Estimated by a model fitted to DFT

When R-3m PtCoO2(01-12) on P3121 BaZnO2(01-12) is calculated with ML-r²SCAN+rVV10 (remark: this method failed a lab check: work of separation), the work of separation is 1.3 J/m².
When cubic BaS (100) covered by cubic BaMoO3 (100) is calculated with ML-r²SCAN+rVV10 (remark: this method failed a lab check: work of separation), the work of separation is 0.9 J/m².
When cubic AlAs (110) covered by orthorhombic CoAsS (010) is calculated with ML-r²SCAN+rVV10, the work of separation is 1 J/m².
When hexagonal Zr (0001) covered by γ′-Cu3Al (100) is calculated with ML-r²SCAN+rVV10, the work of separation is 3.6 J/m².
When trigonal HfS2 (0001) covered by orthorhombic W2C (101) is calculated with ML-r²SCAN+rVV10 (remark: this method failed a lab check: work of separation), the work of separation is 1.7 J/m².
When P-3m1 ZrTe2(0001) on I4/mcm KInTe2(110) is calculated with ML-r²SCAN+rVV10 (remark: this method failed a lab check: work of separation), the work of separation is 0.2 J/m².
When orthorhombic RuSb2 (110) covered by γ-AgI (100) is calculated with ML-r²SCAN+rVV10, the work of separation is 0.6 J/m².
When Fm-3m PbF2(111) on Cmc21 Si2N2O(110) is calculated with ML-r²SCAN+rVV10, the work of separation is 1.6 J/m².
When pyrite-type RuTe2 (100) covered by rhombohedral LiCoO2 (10-14) is calculated with ML-r²SCAN+rVV10, the work of separation is 0.6 J/m².
We ran ML-r²SCAN+rVV10 on hexagonal TiSe (10-10) covered by cubic V3Si (100) and found that its work of separation is 2.7 J/m².
We ran ML-r²SCAN+rVV10 on Ca (111) deposited on C (001) (diamond structure) (remark: this method failed its lab check) and found that its work of separation is 2.7 J/m².
We ran ML-r²SCAN+rVV10 on orthorhombic PdSi (111) covered by hexagonal WN (10-10) and found that its work of separation is 1.5 J/m².
We ran ML-r²SCAN+rVV10 on orthorhombic RuB2 (110) covered by tetragonal Sn (110) and found that its work of separation is 1.9 J/m².
When scheelite-type CaZnF4 (101) covered by rhombohedral B6P (10-11) is calculated with ML-r²SCAN+rVV10, the work of separation is 1.9 J/m².
We ran ML-r²SCAN+rVV10 on cubic ScAl3 (100) covered by cubic TmMg (100) and found that its work of separation is 2.5 J/m².
When P63/mmc Mg(10-11) on P42/mnm MgF2(100) is calculated with ML-r²SCAN+rVV10 (remark: this method failed a lab check: work of separation), the work of separation is 0.5 J/m².